Within an ML model of the study of adsorption in HSE06+D4 (starting from r2SCAN+rVV10's structures), the (110) surface plane of tetragonal TaCuZn [I4mm, tetragonal] is found to have an adsorption energy of sulfur from HSE06 with the D4 dispersion correction of -3.1 eV. Within ML-RPBE, the (0001) surface of KNaIn2S4 [R-3m] is found to have a DFT-RPBE adsorption energy E_ads of H of 1.1 eV. Within ML-DFT-r2SCAN, the (101) surface plane of orthorhombic CaAuAl4 [Cmcm, orthorhombic] is found to have a meta-GGA (r2SCAN) adsorption energy for *O of -2.4 eV. Within an ML model of the study of adsorption in HSE06+D4 (starting from r2SCAN+rVV10's structures), the (100) surface plane of monoclinic Y6Hf5Th9 [C2/c, monoclinic] is found to have an adsorption energy of carbon from HSE06 with the D4 dispersion correction of 0.8 eV. Within an ML model of the study of adsorption in HSE06 (starting from r2SCAN+rVV10's structures), the (230) surface of HgZn3Te4 [Pmn21] is found to have an energy of oxygen adsorption with the Heyd–Scuseria–Ernzerhof (HSE06) functional of 2.1 eV. Within an ML model of the study of adsorption in HSE06 (starting from r2SCAN's structures), the (10-11) surface plane of rhombohedral ScGaCr2O6 [R3, rhombohedral] is found to have an energy of adsorption of OH from the Heyd–Scuseria–Ernzerhof (HSE06) functional of -0.2 eV. The (10-11) surface plane of trigonal RbTa14Si14N35 [P3, trigonal] was studied in ML-RPBE, where its energy of adsorption of COOH (GGA-RPBE) equals -1.5 eV. The (010) surface plane of monoclinic Sr5Al7VIn [P2_1/c, monoclinic] was studied in ML-RPBE, where its DFT-RPBE adsorption energy E_ads of H equals -0.4 eV. Within an ML model of the study of adsorption in HSE06+D4 (starting from r2SCAN's structures), the (110) surface of YFe2GeSi [I4mm] is found to have a HSE06-D4 adsorption energy of HCOO of -3.1 eV. Within ML-RPBE, the (310) surface plane of tetragonal MgPt7In2P2 [I4/mmm, tetragonal] is found to have an energy of adsorption of CO (GGA-RPBE) of -1.2 eV. The (211) surface plane of A15 molybdenum was studied in ML-RPBE, where its DFT-RPBE adsorption energy E_ads of H equals -0.7 eV. The (110) surface plane of orthorhombic ZnGa2SiN4 [Pmn2_1, orthorhombic] was studied in ML-RPBE, where its DFT-RPBE adsorption energy E_ads of H equals -0.1 eV. Within ML-RPBE, the (111) surface of Cr16HgY15 [Amm2] is found to have an energy of adsorption of OH (GGA-RPBE) of -2.2 eV. Within an ML model of the study of adsorption in HSE06+D4 (starting from r2SCAN's structures), the (101) surface plane of orthorhombic Y12Si3Ni4Pd14 [Pnma, orthorhombic] is found to have an adsorption energy of sulfur from HSE06 with the D4 dispersion correction of -3.1 eV. Within ML-RPBE, the (111) surface plane of cubic AuSnSi [F-43m, cubic] is found to have a DFT-RPBE adsorption energy E_ads of O of -0.4 eV. Within an ML model of the study of adsorption in HSE06 (starting from r2SCAN+rVV10's structures), the (110) surface of In3AlSb4 [P-43m] is found to have an energy of oxygen adsorption with the Heyd–Scuseria–Ernzerhof (HSE06) functional of 0.1 eV. Within ML-DFT-r2SCAN, the (11-1) surface of NiAl [P2/c] is found to have a DFT-r2SCAN CO adsorption energy of -1.7 eV. The (110) surface plane of cubic ErRu2Sn [Fm-3m, cubic] was studied in ML-RPBE, where its DFT-RPBE adsorption energy E_ads of H equals -0.9 eV. The (101) surface plane of tetragonal HfS2 (hafnium disulfide) [I4_1/amd, tetragonal] was studied in ML-RPBE, where its DFT-RPBE adsorption energy E_ads of S equals 0.6 eV. Within an ML model of the study of adsorption in HSE06+D4 (starting from r2SCAN's structures), the (021) surface plane of triclinic Pd3S8 [P-1, triclinic] is found to have an adsorption energy of hydrogen from HSE06 with the D4 dispersion correction of -0.3 eV. Within ML-RPBE, the (01-12) surface plane of rhombohedral Pd4Co3Ni [R-3m, rhombohedral] is found to have an energy of adsorption of CO (GGA-RPBE) of -1.3 eV. The (10-13) surface of Ni3Cu2Al4Ge2 [P-3m1] was studied in ML-BEEF-vdW, on RPBE's structures, where its O adsorption energy (BEEF-vdW) equals -0.9 eV. The (110) surface of MnFe4Al3 [P4/mmm] was studied in an ML model of the study of adsorption in HSE06+D4 (starting from r2SCAN+rVV10's structures), where its adsorption energy of sulfur from HSE06 with the D4 dispersion correction equals -2.4 eV. The (001) surface plane of triclinic Ti28Au12Si2C21 [P-1, triclinic] was studied in ML-RPBE, where its energy of adsorption of OH (GGA-RPBE) equals -0.5 eV. The (110) surface plane of cubic SmTa26C27 [Fm-3m, cubic] was studied in ML-RPBE, where its DFT-RPBE adsorption energy E_ads of N equals -0.7 eV. The (0001) surface plane of trigonal Sr2BeZn3As4 [P-3m1, trigonal] was studied in an ML model of the study of adsorption in HSE06 (starting from r2SCAN's structures), where its energy of hydrogen adsorption with the Heyd–Scuseria–Ernzerhof (HSE06) functional equals 0.7 eV. The (0001) surface plane of rhombohedral ZnSb2Te4 [R-3m, rhombohedral] was studied in an ML model of the study of adsorption in HSE06+D4 (starting from r2SCAN+rVV10's structures), where its HSE06-D4 adsorption energy of CO equals -0.1 eV. Within an ML model of the study of adsorption in HSE06+D4 (starting from r2SCAN's structures), the (0001) surface plane of hexagonal ScMo2In2C2 [P6_3/mmc, hexagonal] is found to have an adsorption energy of carbon from HSE06 with the D4 dispersion correction of 4.3 eV. Within an ML model of the study of adsorption in HSE06+D4 (starting from r2SCAN's structures), the (100) surface plane of monoclinic W3Ni [P2_1/m, monoclinic] is found to have an adsorption energy of hydrogen from HSE06 with the D4 dispersion correction of -1.1 eV. Within ML-RPBE, the (112) surface plane of tetragonal GeAu [I4_1/amd, tetragonal] is found to have an energy of adsorption of OH (GGA-RPBE) of 0.0 eV. Within an ML model of the study of adsorption in HSE06+D4 (starting from r2SCAN's structures), the (112) surface plane of orthorhombic Y3Ru2Si3 [Cmcm, orthorhombic] is found to have a HSE06-D4 adsorption energy of CO of -2.9 eV. The (31-1) surface plane of monoclinic Ti6P2N [C2/m, monoclinic] was studied in ML-RPBE, where its DFT-RPBE adsorption energy E_ads of C equals 0.3 eV.